Task: estimate the ML-DFT-r2SCAN result for Fe15Li [Pm-3m].
Answer: vibrational free energy at 50 K 42 meV atom⁻¹

Q: What does ML-r²SCAN+rVV10 give for Zn₃As₂Se₂O₄ [P1]?
A: The predicted direct band gap with SOC is 2.5 eV.

Q: What does ML-DFT-r2SCAN give for YbMgGe [P-62m]?
A: The elastic stiffness C33 is 107 GPa.

Task: estimate the ML-r²SCAN+rVV10 result for Si4P2Se11 [P2/m].
Answer: vibrational free energy at 298 K -17 meV atom⁻¹

Task: estimate the ML-r²SCAN+rVV10 result for C₂₈H₂₆Mn₂N₄O₁₀ [P-1].
Answer: first-moment Debye temperature 2109 K

Task: estimate the ML-r²SCAN+U result for high-temperature clinopyroxene LiCrSi₂O₆.
Answer: m*_h,∥c 5 m0

Task: estimate the ML-r²SCAN+rVV10 shifted to the HSE06 gap result for Cs₆CaBr₈ [R-3].
Answer: constringence 37

Task: estimate the ML-DFT-r2SCAN result for TiV₅Rh₆ [P4/m].
Answer: total solar absorptance of an opaque surface 36 %

Task: estimate the ML-DFT-r2SCAN result for Cu₂Ag₃O₁₀ [P4/mbm].
Answer: electronic density of states at the Fermi level N(E_F) 0.36 per eV per atom

Task: estimate the ML-DFT-r2SCAN result for Sc₂IrAg₃ [P4mm].
Answer: absorptive part of the interband relative permittivity at 2 eV 15

Q: What does ML-DFT-r2SCAN give for Ba8BeGe2S9O4 [C2/c] (at 300 K)?
A: The lattice thermal conductivity is 1.1 W/m-K.

Q: What does ML-r²SCAN shifted to the HSE06 gap give for BaAc₂ZnS₅ [I4/mcm]?
A: The constringence is 16.